According to ML-r²SCAN+rVV10 with HSE06 band edges, a TiAl3(101)/tetragonal GeO2(110) Schottky contact (remark: this method failed a lab check) has an n-type SBH of 0.25 eV.